Values estimated by a neural network for possibly hypothetical materials (not simulated directly):

| compound | symmetry | method | result |
|---|---|---|---|
| SrSi6N8(152) surface | Imm2 | ML-DFT (r2SCAN) | VBM depth below vacuum 5.29 eV |
| Ag2MnSnS4 | Pmn21 | ML-hybrid DFT (HSE06) | predicted electronic band gap 1.72 eV |